These calculated values have been blurred a little, so none is exact.

Evaluating the CBO (InAs0.5P0.5 − GaP0.5Sb0.5) for GaP0.5Sb0.5/InAs0.5P0.5 on InP(110) with approximate HSE06+SOC gives about -0.52 eV.
For the Al0.25In0.75As/InP0.3125As0.6875 interface, coherently strained to (001)-oriented InAs0.6875P0.3125, approximate HSE06+SOC gives the CBO (InAs0.6875P0.3125 − In0.75Al0.25As) as -0.3 eV.
[approximate HSE06+SOC] The CBO (Si0.8125Ge0.09375Sn0.09375 − Si) for the Si/Si0.8125Ge0.09375Sn0.09375 interface, coherently strained to (001)-oriented Si is about 0.0 eV.
For PbTiO3/KNbO3 on PbTiO3(001) (remark: this method failed a lab check: barrier for electrons), the approximate dielectric-dependent hybrid+SOC CBO (KNbO3 − PbTiO3) is -0.48 eV.
Our approximate HSE06+SOC estimate of the CBO (Al0.875Ga0.125N − Al0.4375Ga0.5625N) for the Ga0.5625Al0.4375N/Ga0.125Al0.875N interface, coherently strained to (0001)-oriented GaN is about 0.7 eV.
According to approximate dielectric-dependent hybrid+SOC, the CBO (BiAl0.25Sc0.75O3 − Sr0.5Pb0.5TiO3) for Sr0.5Pb0.5TiO3/BiAl0.25Sc0.75O3 on BiAl0.25Sc0.75O3(001) (remark: this method failed a lab check: barrier for electrons) equals 0.44 eV.
Method: approximate HSE06+SOC; property: CBO (GaAs0.8125Sb0.1875 − Al0.75Ga0.25As0.6875Sb0.3125); structure: the Al0.75Ga0.25As0.6875Sb0.3125/GaSb0.1875As0.8125 interface, coherently strained to (001)-oriented InP; value: about -0.95 eV.
For the Al0.125Ga0.875As0.1875Sb0.8125/InAs interface, coherently strained to (110)-oriented InAs, the CBO (InAs − Al0.125Ga0.875As0.1875Sb0.8125) at the approximate HSE06+SOC level of theory is about -0.55 eV.
Method: approximate HSE06+SOC; property: CBO (InP − InAs); structure: InAs/InP on InP(110); value: about 0.1 eV.
This section concerns the Ge0.25Si0.75/Sn0.03125Si0.96875 interface, coherently strained to (110)-oriented Si, whose CBO (Si0.96875Sn0.03125 − Si0.75Ge0.25) in approximate HSE06+SOC is about -0.04 eV.
With approximate HSE06+SOC, the CBO (GaAs0.75Sb0.25 − MgS0.625Se0.375) for the MgSe0.375S0.625/GaSb0.25As0.75 interface, coherently strained to (110)-oriented InP (remark: this method failed a lab check: barrier for electrons) is about -0.71 eV.
Within approximate HSE06+SOC, the CBO (AlAs − In0.75Al0.25P) for the Al0.25In0.75P/AlAs interface, coherently strained to (001)-oriented GaAs comes to about -0.01 eV.
Approximate HSE06+SOC | Cd0.6875Mg0.3125S/Zn0.375Cd0.125Mg0.5S on GaAs(001) | CBO (Zn0.375Cd0.125Mg0.5S − Cd0.6875Mg0.3125S) | about 0.40 eV
With exchange and correlation described by approximate HSE06+SOC, the CBO (GaAs − Zn0.75Cd0.25S0.5Se0.5) for Zn0.75Cd0.25S0.5Se0.5/GaAs on GaAs(110) (remark: this method failed a lab check: barrier for electrons) is about 0.3 eV.
Approximate HSE06+SOC | the AlP0.3125As0.6875/Al0.875In0.125P interface, coherently strained to (001)-oriented GaAs | CBO (In0.125Al0.875P − AlAs0.6875P0.3125) | about -0.16 eV
In approximate HSE06+SOC, the CBO (Si0.0625Ge0.9375 − GaAs) associated with the GaAs/Ge0.9375Si0.0625 interface, coherently strained to (110)-oriented GaAs (remark: this method failed a lab check: barrier for electrons) is about 0.1 eV.
The entry for the β-AlGa0.75In0.25O3/β-Ga1.25Al0.75O3 interface, coherently strained to (−201)-oriented β-AlIn0.25Ga0.75O3 records the approximate dielectric-dependent hybrid+SOC CBO (β-Al0.75Ga1.25O3 − β-AlIn0.25Ga0.75O3) as -0.03 eV.
As for the Ge0.71875Si0.28125/Ge0.1875Si0.8125 interface, coherently strained to (001)-oriented Si0.75Ge0.25, the CBO (Si0.8125Ge0.1875 − Si0.28125Ge0.71875) with approximate HSE06+SOC comes out at about -0.40 eV.
